Properties predicted by machine learning for known or invented materials (not first-principles results)

| Compound | Theory | Remark | Young's modulus [GPa] |
|---|---|---|---|
| amorphous Zn41Ge24W23In12 oxide | ML-r2SCAN+rVV10 | a learned potential made the glass | 66 |
| a-Ge54Te25Se21 | ML-r2SCAN+rVV10 | a learned potential made the glass | 33.4 |
| amorphous Al70Hf19Mg7Si4 oxynitride with 82% N | ML-r2SCAN+rVV10 | a learned potential made the glass | 201 |
| amorphous P43Fe41Si16 | ML-r²SCAN | a learned potential made the glass; the modulus is about 15% above a fully relaxed glass's | 157 |
| amorphous Fe82Hf9Lu9 oxide | ML-r2SCAN+rVV10 | a learned potential made the glass | 108 |
| amorphous Hf54Al29Y17 oxynitride with 23% N | ML-r2SCAN+rVV10 | a learned potential made the glass | 148 |
| a-ZnO-Bi2O3-Nb2O5 (23.2 mol% Bi2O3 and 5.8 mol% Nb2O5, balance ZnO) | ML-r2SCAN+rVV10 | a learned potential made the glass | 61 |
| amorphous Hf77Al23 oxynitride with 12% N | ML-r2SCAN+rVV10 | a learned potential made the glass | 159 |